Q: What does ML-r²SCAN give for orthorhombic Ti2AgGa (Cmcm)?
A: The G-modulus is 47.5 GPa.